Rough figures, taken from calculations and perturbed at random

A nearest-neighbor pair of Hf at a Ga site and substitutional Fe on the Ga sublattice in monoclinic Ga2O3 was studied in approximate HSE06, where its binding energy of the pair in charge state +1 equals 0.1 eV.
Within approximate HSE06, a single As atom replacing N and one Ca atom in place of a host Ga atom on neighbouring sites in wurtzite GaN (remark: As_N–Ca_Ga can rearrange into a lower defect) is found to have a pair binding energy at total charge +2 of 1.35 eV.
The Ba_Hf substitutional defect and La at a site normally held by Hf side by side in monoclinic HfO2 (P21/c) was studied in approximate HSE06, where its complex binding energy for total charge -3 equals -0.23 eV.
Within approximate HSE06, a vacancy left by a missing Ga atom and substitutional Mg on the Ga site side by side in zinc-blende GaP (F-43m) (remark: Mg_Ga–v_Ga can rearrange into a lower defect; v_Ga can rearrange into a lower defect) is found to have a binding energy when E_F lies at mid-gap of -0.21 eV.
Within approximate HSE06, one Cl atom in place of a host S atom immediately neighbouring F substituting for S in 2H-MoS2 is found to have a reaction energy gain for Cl_S(+1) + F_S(0) → Cl_S–F_S(+1) of 0.15 eV.
The H_i defect with the N_O substitutional defect as its nearest neighbour in rutile GeO2 was studied in approximate HSE06, where its binding energy of the neutral pair equals 3.18 eV.
A nearest-neighbor pair of a Cu_i interstitial and a Mg atom occupying an Al site in alpha-Al2O3 (R-3c) was studied in approximate HSE06 (remark: Mg_Al–Cu_i(+2) can rearrange into a lower defect; Mg_Al–Cu_i can rearrange into a lower defect), where its binding energy (positive if they attract) (Mg_Al(-1) + Cu_i(+3) → Mg_Al–Cu_i(+2)) equals 1.44 eV.
Within approximate HSE06, Ge on Al's site next to Ti on Al's site in wurtzite AlN (P63mc) is found to have a charge-conserving binding energy for Ge_Al(-1) + Ti_Al(0) → Ge_Al–Ti_Al(-1) of 0.61 eV.